Wherever a method is named below, the value is a machine-learned estimate of what it would give, not a calculation or measurement. Some random noise has been added.

The value we adopt for the estimated r²SCAN segregation energy (minimum dopant energy over interface sites minus its energy within the semiconductor) of substitutional B on the Si site at the interface that Si (001) forms with NiAs2 (relaxed from COD 9012572) (remark: an idealized interface) is -0.6 eV.
Going by estimated r²SCAN, the best-site segregation energy for one Mg atom in place of a host Ge atom in the interfacial region of Ni3Ge/Ge (001) (remark: an idealized interface) should be about -2.5 eV.
Turning to Al occupying one Si site at the interface of Si (111) with an overlayer of WGe2 (remark: an idealized interface), the estimated r²SCAN interfacial segregation energy amounts to about -1.3 eV.
Note on the ErSi/SiGe (001) interface with the Cu interstitial (remark: an idealized interface): dopant segregation energy (best interface site relative to the semiconductor interior, negative if the interface is preferred) with estimated r²SCAN is about -2.4 eV.
[estimated r²SCAN] The segregation energy (final minus initial energy as the dopant leaves the semiconductor interior for the best interface site) for Al at an interstitial site at the interface of Si (001) with an overlayer of Nb3Ge (remark: an idealized interface) is -2.5 eV.
Here the interface segregation energy for a substitutional Sb atom sitting between the V3Ge film and the Si (110) surface (remark: an idealized interface) is given by estimated r²SCAN as about -1.0 eV.
